## film of Lu2Sn2O7(110) on K2S(110)
ML-r2SCAN+rVV10 results
remark: this method failed a lab check
interfacial work of separation: 0.81 J m⁻²

## film of NiSi3P4(102) on ZnAs(001)
ML-r2SCAN+rVV10 results
remark: this method failed a lab check
interfacial work of separation: 1.10 J m⁻²

## film of BaSnO3(110) on perovskite CaSnO3(001)
ML-r2SCAN+rVV10 results
remark: this method failed a lab check
interfacial work of separation: 3.20 J m⁻²

## Fm-3m ZrC(100) on R-3m SrCN2(11-20)
ML-r2SCAN+rVV10 results
remark: this method failed a lab check
interfacial work of separation: 0.76 J m⁻²

## film of YB6(110) on OsSi(110)
ML-r2SCAN+rVV10 results
remark: this method failed a lab check
interfacial work of separation: 3.21 J m⁻²

## R-3m RbTbSe2(0001) on Fm-3m GeTe(111)
ML-r2SCAN+rVV10 results
remark: this method failed a lab check
interfacial work of separation: 0.32 J m⁻²

## film of PdTe(10-10) on BaSnO3(110)
ML-r2SCAN+rVV10 results
remark: this method failed a lab check
interfacial work of separation: 0.69 J m⁻²

## film of PtSb(10-10) on Pt(100), fit 4
ML-r2SCAN+rVV10 results
remark: this method failed a lab check
interfacial work of separation: 2.83 J m⁻²